Estimated by a model fitted to DFT

We ran ML-HSE06 on B replacing a Hf atom paired with Sr substituting for Hf in m-HfO2 and found that its energy released by the reaction B_Hf(-1) + Sr_Hf(-2) → B_Hf–Sr_Hf(-3) is 0.58 eV. When a Ca atom occupying a Hf site next to Fe at a Hf site in HfZrO4 [Pc] (an ordered alloy) is calculated with ML-HSE06, the pair binding energy for a Fermi level at mid-gap is -0.17 eV. We ran surrogate HSE06 on an interstitial K atom directly beside P on the Si sublattice in α-quartz SiO2 and found that its binding energy (positive if they attract) (P_Si(-1) + K_i(+1) → P_Si–K_i(0)) is 2.17 eV. When the Te_N substitutional defect with an extra Ga atom between lattice sites as its nearest neighbour in wurtzite GaN [P63mc] is calculated with surrogate HSE06, the charge-conserving binding energy for Te_N(+1) + Ga_i(+1) → Te_N–Ga_i(+2) is -0.1 eV. When a complex of an interstitial Fe atom and the N-on-C substitution at nearest-neighbour separation in β-SiC is calculated with ML-predicted HSE06, the binding energy (Fermi level at mid-gap) is -0.47 eV. We ran ML-estimated r2SCAN on interstitial Y atoms with charge +1 in wurtzite AlN and found that its energy barrier for diffusion (excluding formation) is 1.4 eV. We ran ML-predicted HSE06 on N on O's site next to Re on Al's site in θ-Al2O3 and found that its pair binding energy (N_O(-1) + Re_Al(-1) → N_O–Re_Al(-2)) is -0.46 eV.